Properties predicted by machine learning for materials that may not exist:

| crystal | space group | method | sunlight absorbed by an opaque piece [%] |
|---|---|---|---|
| orthorhombic Y$_{2}$ZnGe$_{3}$ | Pnma | ML-r2SCAN | 45.8 |
| orthorhombic La$_{2}$Pt$_{5}$Zn$_{5}$ | Pmmm | ML-r2SCAN | 35.7 |
| CrAlSi | P3 | ML-r2SCAN | 51.6 |
| tetragonal BaIrPtAl$_{2}$ | P4/nmm | ML-r2SCAN | 40.9 |
| tetragonal ZnFe$_{8}$Co$_{3}$Cu$_{5}$ | I4 | ML-r2SCAN | 33.2 |
| cubic Ta$_{2}$CrPt | Fm$\bar{3}$m | ML-r2SCAN | 39.2 |
| monoclinic Y$_{3}$Mn$_{3}$Cu$_{4}$Sn | C2/m | ML-r2SCAN | 41.9 |
| tetragonal TiPdAgZn | I$\bar{4}$m2 | ML-r2SCAN | 44.2 |
| Y4AsTe3 | Cmmm | ML-r2SCAN | 56.9 |
| tetragonal YMg$_{3}$InTe | P4$_{2}$/mmc | ML-r2SCAN | 45.1 |
| tetragonal Ca$_{3}$Mn$_{3}$Fe$_{2}$CoP$_{6}$ | I$\bar{4}$m2 | ML-r2SCAN | 53.8 |
| tetragonal Y$_{2}$NiGa$_{10}$ | I4/mmm | ML-r2SCAN | 35.4 |
| tetragonal Ho$_{6}$Mg$_{26}$Cu$_{3}$Os$_{8}$Rh$_{4}$ | P$\bar{4}$ | ML-r2SCAN | 39.4 |
| tetragonal Pt$_{5}$Co$_{2}$ | I4/mmm | ML-r2SCAN | 25.5 |
| Ag4TaSe | P4/mmm | ML-r2SCAN | 41.3 |
| tetragonal NaZr$_{10}$In$_{2}$Sb$_{5}$ | I4/m | ML-r2SCAN | 47.8 |
| Ca3Ag5Ga6 | Immm | ML-r2SCAN | 30.5 |
| hexagonal Y$_{2}$Ni$_{12}$Si$_{7}$ | P$\bar{6}$ | ML-r2SCAN | 42.6 |
| SnAg2N2 | P4/nmm | ML-r2SCAN | 66.8 |
| tetragonal Sc$_{2}$RuNiIn$_{10}$ | P4/mmm | ML-r2SCAN | 37.8 |
| Li9La3ZnNi2N3 | P-62m | ML-r2SCAN | 49.9 |
| monoclinic Sc$_{6}$CO$_{5}$ | C2/m | ML-r2SCAN | 25.4 |
| tetragonal SScTe$_{2}$ | P4/mmm | ML-r2SCAN | 30.5 |
| BaMgTiGa | C2/m | ML-r2SCAN | 46.8 |